amorphous Mo93La7 oxide was studied in ML-r2SCAN+rVV10 (remark: a learned potential made the glass), where its ΔEf equals -2.35 eV per atom.

Ti0.84Y0.16O1.021N0.599 glass was studied in ML-r2SCAN+rVV10 (remark: a learned potential made the glass), where its ΔEf equals -2.70 eV per atom.

Within ML-r2SCAN+rVV10, 43.4La2O3-20.5Ga2O3-19.7WO3-16.4SiO2 glass (mol%) (remark: a learned potential made the glass) is found to have a ΔEf of -3.10 eV per atom.

Within ML-r2SCAN meta-GGA, amorphous Fe63B21Ta16 (remark: a learned potential made the glass) is found to have a ΔEf of 0.01 eV per atom.

Ge24As11Te35S30 glass was studied in ML-r2SCAN+rVV10 (remark: a learned potential made the glass), where its ΔEf equals -0.07 eV per atom.

Within ML-r2SCAN+rVV10, Se9Ge6Nb85 glass (remark: a learned potential made the glass) is found to have a ΔEf of -0.10 eV per atom.

Within ML-r2SCAN+rVV10, Ge41S39Te20 glass (remark: a learned potential made the glass) is found to have a ΔEf of -0.13 eV per atom.

Within ML-r2SCAN+rVV10, amorphous Nb40Si38Mg22 oxide (remark: a learned potential made the glass) is found to have a ΔEf of -2.91 eV per atom.

43.9La2O3-23ZrO2-21.6HfO2-11.5GeO2 glass (mol%) was studied in ML-r2SCAN+rVV10 (remark: a learned potential made the glass), where its ΔEf equals -3.60 eV per atom.

Within ML-r2SCAN+rVV10, 60.7ZrO2-27SiO2-12.4B2O3 glass (mol%) (remark: a learned potential made the glass) is found to have a ΔEf of -3.23 eV per atom.

Si0.79B0.21O1.309N0.391 glass was studied in ML-r2SCAN+rVV10 (remark: a learned potential made the glass), where its ΔEf equals -2.37 eV per atom.

55.7HfO2-22.7SrO-18.6CaO-3.1Nb2O5 glass (mol%) was studied in ML-r2SCAN+rVV10 (remark: a learned potential made the glass), where its ΔEf equals -3.54 eV per atom.

Within ML-r2SCAN+rVV10, 66.7SnO2-18.7In2O3-8Ga2O3-6.7Al2O3 glass (mol%) (remark: a learned potential made the glass) is found to have a ΔEf of -1.92 eV per atom.

45.7In2O3-11.8Ga2O3-22SnO2-20.5MgO glass (mol%) was studied in ML-r2SCAN+rVV10 (remark: a learned potential made the glass), where its ΔEf equals -1.93 eV per atom.

amorphous Hf64Li36 oxide was studied in ML-r2SCAN+rVV10 (remark: a learned potential made the glass), where its ΔEf equals -3.42 eV per atom.

amorphous W40B38Fe19Ga3 was studied in ML-r2SCAN meta-GGA (remark: a learned potential made the glass), where its ΔEf equals 0.05 eV per atom.